(310) cubic ZnSi2 surface (space group P4332) | ML-DFT (r2SCAN) | work function 4.49 eV
Hf2RuP (space group Cmcm), (100) surface | ML-DFT (r2SCAN) | work function 4.00 eV
(110) tetragonal FeBi2 surface (space group I4/mcm) | ML-r2SCAN+rVV10 | work function 4.24 eV
(110) tetragonal Eu5Y3 surface (space group I4/mcm) | ML-DFT (r2SCAN) | work function 2.79 eV
(100) monoclinic Cr9Pb2Sn2C6 surface (space group C2/m) | ML-DFT (r2SCAN) | work function 4.45 eV
(110) tetragonal Sc2ZnAl surface (space group P4/mmm) | ML-DFT (r2SCAN) | work function 3.82 eV
Mn15Ni16Pd (space group Fm-3m), (311) surface | ML-DFT (r2SCAN) | work function 4.12 eV
(11-20) rhombohedral Zr2VC2 surface (space group R-3m) | ML-DFT (r2SCAN) | work function 3.32 eV
(110) orthorhombic V3B4 surface (space group Cmcm) | ML-DFT (r2SCAN) | work function 4.40 eV
(20-1) monoclinic Cu7Cd5 surface (space group C2/m) | ML-r2SCAN+rVV10 | work function 4.43 eV
(10-10) trigonal SbGe surface (space group P-3) | ML-DFT (r2SCAN) | work function 4.50 eV
Mg3Ga4 (space group I4/mmm), (001) surface | ML-r2SCAN+rVV10 | work function 3.90 eV
SrRhGa6 (space group P4/mmm), (001) surface | ML-DFT (r2SCAN) | work function 2.96 eV
(100) monoclinic GeIr2O7 surface (space group P2/m) | ML-r2SCAN+rVV10 | work function 7.03 eV
(110) cubic CoPt7 surface (space group Fm-3m) | ML-DFT (r2SCAN) | work function 5.21 eV
(10-11) hexagonal CaPd3PtB surface (space group P6/mmm) | ML-DFT (r2SCAN) | work function 4.05 eV
Ti5WC6 (space group C2/m), (110) surface | ML-DFT (r2SCAN) | work function 3.58 eV
Sc2TlS (space group R-3m), (01-15) surface | ML-DFT (r2SCAN) | work function 3.43 eV
(141) orthorhombic TiSc2B4 surface (space group Immm) | ML-DFT (r2SCAN) | work function 3.53 eV
(100) orthorhombic IrBe3 surface (space group Pnma) | ML-DFT (r2SCAN) | work function 4.60 eV
(01-12) rhombohedral Sc4Pd2AuGa surface (space group R-3m) | ML-DFT (r2SCAN) | work function 3.44 eV
(011) orthorhombic Y3Pt2Sn9 surface (space group Immm) | ML-DFT (r2SCAN) | work function 4.17 eV
(130) orthorhombic LaMn2SiC surface (space group Cmcm) | ML-DFT (r2SCAN) | work function 3.44 eV
(0001) hexagonal Nb16CrAl7C8 surface (space group P-6m2) | ML-DFT (r2SCAN) | work function 4.41 eV